These calculated values have been blurred a little, so none is exact.

Approximate r²SCAN transition level above valence band (+2/+1) for Hf vacancy in HfSiO4 (I41/amd) (remark: the host may rearrange around v_Hf(+2); the host may rearrange around v_Hf(+1)): about 0.1 eV.
According to approximate r2SCAN+rVV10 with HSE06 band edges, the hole barrier from the lower sheet into the upper for PdSe2 on PtSSe (remark: this method failed a lab check: barrier for holes) equals about -0.2 eV.
For the valence offset (film less substrate) for F-43m InAs(110) on P2/c InTaO4(110), the approximate r2SCAN+rVV10 with HSE06 band edges value is about 3.28 eV.
In approximate r²SCAN, the transition level above valence band (+1/0) associated with the complex formed by vanadium incorporated on the silicon sublattice and the fluorine interstitial in 4H-silicon carbide (P6_3mc) is -0.1 eV.
The approximate r2SCAN+rVV10 with HSE06 band edges number for the hole barrier of SrSe (100) (Fm-3m) covered by TiW (100) (Fd-3m) [bcc (100)] (remark: this method failed a lab check: a barrier's change between two metals on one substrate) is 3.02 eV.
For Ru migration by the interstitial mechanism in SiC (P63mc, 4H, charge +2), the migration barrier (within the (0 0 1) plane) expected from approximate r²SCAN is about 3.58 eV.
In approximate HSE06, the conduction band offset (Si less Si0.75Ge0.25) associated with the interface of Si on Si0.75Ge0.25(001) (remark: the alloy is an ordered stand-in) is about -0.20 eV.
What does approximate r²SCAN give for the lowest energy found relative to the nearest pair (charge +2, 3.53 Å apart) of Cl_O-Ti_Ga in β-gallia (C2/m)? about -0.54 eV.
The value we adopt for the approximate HSE06 migration barrier (along [1 0 1]) of arsenic interstitial migration in HfO2 (hafnium dioxide) (P2_1/c, monoclinic, +3 charge state) is 3.3 eV.
This section concerns C_Si-P_Si in β-silicon nitride (P6_3/m), whose transition level above valence band (+1/0) in approximate r²SCAN is about 2.13 eV.
Question: For Li_Zn-Sn_In in InGaZnO4 (IGZO) (P2/m, an ordered alloy), what is the binding energy (positive if they attract) (between neutral defects) in approximate HSE06? Answer: 2.58 eV.
What does approximate r²SCAN give for the segregation energy (from the interior of GaN) of In0.25Ga0.75N on (0001) GaN with O substitution for N at the interface (2.85×10¹⁴ per cm²)? about -0.53 eV.
As for a PtS2 (0001) (P-3m1)/CaSO4 (100) (Cmcm) heterostructure, the conduction offset (film less substrate) with approximate r2SCAN+rVV10 with HSE06 band edges comes out at -4.07 eV.
With approximate r2SCAN with HSE06 band edges, the hole barrier for the NbO–GaN (10-10) interface (remark: this method failed its lab check) is about 2.2 eV.
For the segregation energy (from the interior of In0.25Ga0.75N) of O in place of N at the interface of In0.25Ga0.75N on GaN(0001) (0.95×10¹⁴ per cm²), approximate r²SCAN yields -0.1 eV.
We consider the fluorine–vacancy pair moving on the oxygen sublattice in Ga2O3 (gallia) (C2/m, β-phase, +1 charge state), for which the approximate r²SCAN upper bound on the migration barrier (within the (2 0 1) plane) is about 3.67 eV.
What does approximate r2SCAN+rVV10 with HSE06 band edges give for the valence offset (film less substrate) of an AlSb (110) (F-43m)/ZrO2 (100) (P4_2/nmc) heterostructure? about 4.46 eV.
As for helium interstitial migration in Sc2O3 (scandium(III) oxide) (Ia-3, bixbyite, neutral), the migration barrier (in all three dimensions) with approximate r²SCAN comes out at about 1.22 eV.
